Output of a DFT surrogate

Calculations on the As_S defect in Nb2S9 (P-1) with ML-r2SCAN+rVV10 with HSE06 band edges (remark: further charges may be stable) yield an acceptor level (0/-) above E_v of 0.7 eV.
With ML-HSE, we obtain for the Ga_Si defect in Sr2Si3O8 (P2_1/c) (remark: further charges may be stable) an acceptor level (0/-) above E_v of 1.3 eV.
Calculations on F on O's site in ZnSnO3 (R3c) with ML-r2SCAN with HSE06 band edges (remark: further charges may be stable) yield an acceptor level (0/-) above E_v of 3.4 eV.
Calculations on the N_O defect in CaGeO3 (Pnma) with ML-HSE (remark: further charges may be stable) yield an acceptor level (0/-) above E_v of 2.3 eV.
Calculations on the Nb_W defect in ordered W0.5Mo0.5Se2 (Cmm2) with ML-r2SCAN+rVV10 with HSE06 band edges (remark: further charges may be stable) yield an acceptor level (0/-) above E_v of 0.1 eV.
With ML-HSE, we obtain for S vacancy in TaSiS (P21/c) (remark: further charges may be stable) an acceptor level (0/-) above E_v of 0.5 eV.
With ML-HSE, we obtain for the N_Te defect in CuCdAlTe3 (Cm) (remark: further charges may be stable) an acceptor level (0/-) above E_v of 0.0 eV.
Calculations on the N_Se defect in AgZn2GaSe4 (I-42m) with ML-DD-RSH-CAM (remark: further charges may be stable) yield an acceptor level (0/-) above E_v of 0.4 eV.